Estimated by a model fitted to DFT

ML-DFT-r2SCAN predicts that interstitial W (Wᵢ) diffusion in 4H-silicon carbide [P6₃mc] (q=+4) has a migration barrier of 2.07 eV.
ML-estimated DFT-HSE06 gives a complex of Lu replacing Zr and In replacing Zr in monoclinic zirconium dioxide (remark: shallow levels aren't counted) a (2-/0) transition level above the valence band of 1.17 eV.
ML-estimated DFT-HSE06 gives a complex of F at an interstitial site and As replacing Hf in monoclinic hafnia [P2₁/c] (remark: shallow levels aren't counted) a (2-/0) transition level below the conduction band of 2.21 eV.
ML-predicted DFT-HSE06 gives La on Zr's site next to interstitial F in HfZrO4 [Pc] (an ordered alloy) (remark: shallow levels aren't counted) a (2-/0) transition level above the valence band of 1.51 eV.
ML-predicted DFT-r2SCAN predicts that interstitial Re (Reᵢ) diffusion in zinc(II) oxide (ZnO) (q=+3) has a migration barrier of 1.31 eV.
ML-DFT-HSE06 gives a complex of Se replacing O and Cd replacing Ge in α-quartz germania an association energy for Cd_Ge[0] + Se_O[0] -> (Cd_Ge–Se_O)[0] (positive means attraction) of 2.85 eV.
surrogate DFT-HSE06 gives a complex of K at an interstitial site and C at an interstitial site in alpha-quartz silicon dioxide [P3₂21] (remark: shallow levels aren't counted) a (0/+) donor level above the valence band of 4.17 eV.
surrogate DFT-HSE06 predicts that a complex of C replacing P and Be replacing In in indium(III) phosphide (InP) (remark: shallow levels aren't counted) has a (2-/-) double acceptor level above the valence band of 0.27 eV.